Estimates for ideal, clean interfaces

* I4/mmm In(101) on P6322 Ni3N(11-21): ML-predicted r2SCAN+rVV10 work of separation 2.64 J/m²
* film of cubic GaN (111)A on Zr<sub>2</sub>N<sub>2</sub>S (0001): ML-predicted r2SCAN+rVV10 work of separation 3.11 J/m²
* film of cubic SrZrO<sub>3</sub> (110) on TlInTe<sub>2</sub> (110): ML-predicted r2SCAN+rVV10 work of separation 0.98 J/m²
* film of TmAu (100) on Hf<sub>2</sub>S (0001): ML-predicted r2SCAN+rVV10 work of separation 3.54 J/m²
* P-3m1 Ni2In3(10-10) on Fm-3m ThO2(110): ML-predicted r2SCAN+rVV10 (remark: this method failed a lab check: work of separation) work of separation 0.93 J/m²
* film of Ta<sub>2</sub>Ni (211) on Zn<sub>2</sub>V<sub>2</sub>O<sub>7</sub> (110): ML-predicted r2SCAN+rVV10 (remark: this method failed a lab check: work of separation) work of separation 3.19 J/m²
* film of Bi<sub>2</sub>Ir<sub>2</sub>O<sub>7</sub> (100) on tetragonal HfO<sub>2</sub> (001): ML-predicted r2SCAN+rVV10 (remark: this method failed a lab check: work of separation) work of separation 1.24 J/m²
* film of Mo<sub>3</sub>Ge (100) on BaSe<sub>3</sub> (001): ML-predicted r2SCAN+rVV10 (remark: this method failed a lab check: work of separation) work of separation 2.56 J/m²
* film of NaF (100) on GaSb (100): ML-predicted r2SCAN+rVV10 work of separation 0.41 J/m²
* film of Hf<sub>2</sub>Ge (101) on TmMg (110): ML-predicted r2SCAN+rVV10 work of separation 2.52 J/m²
* film of InS (010) on TiS<sub>2</sub> (0001): ML-predicted r2SCAN+rVV10 work of separation 0.23 J/m²
* film of Hf (10-10) on Ca<sub>4</sub>As<sub>2</sub>O (101): ML-predicted r2SCAN+rVV10 (remark: this method failed a lab check: work of separation) work of separation 1.66 J/m²
* film of TaP (103) on BaPd (010): ML-predicted r2SCAN+rVV10 work of separation 1.42 J/m²
* film of TaSi<sub>2</sub> (10-10) on LaPd<sub>3</sub> (110): ML-predicted r2SCAN+rVV10 work of separation 3.73 J/m²
* P63/mmc Ti3Al(10-10) on P63/mmc V2AlC(0001): ML-predicted r2SCAN+rVV10 work of separation 4.61 J/m²
* film of LaCu<sub>2</sub> (10-11) on LaOF (100): ML-predicted r2SCAN+rVV10 (remark: this method failed a lab check: work of separation) work of separation 1.25 J/m²
* Fm-3m Pt(100) on C2/m NbSb2(10-1): ML-predicted r2SCAN+rVV10 work of separation 3.03 J/m²
* film of Mo (110) on Mo<sub>2</sub>N (001): ML-predicted r2SCAN+rVV10 work of separation 4.23 J/m²
* interface between K (110) and ZrSi (111): ML-predicted r2SCAN+rVV10 (remark: this method has passed no lab check, and failed one on pairs that react) work of separation 0.93 J/m²
* potassium tetrachloroplatinate (001)/Ba$_2$ZnSb$_2$(010) junction: ML-predicted r2SCAN+rVV10 work of separation 0.42 J/m²
* film of PdCu<sub>3</sub> (100) on Nb<sub>3</sub>Pt (100): ML-predicted r2SCAN+rVV10 work of separation 4.27 J/m²
* Fm-3m TaN(100) on Fm-3m Ag(110): ML-predicted r2SCAN+rVV10 work of separation 1.6 J/m²
* film of Zr<sub>3</sub>Si (110) on Nb<sub>3</sub>Sn (100): ML-predicted r2SCAN+rVV10 work of separation 3.82 J/m²
* film of Pt (111) on NdB<sub>6</sub> (111): ML-predicted r2SCAN+rVV10 work of separation 3.38 J/m²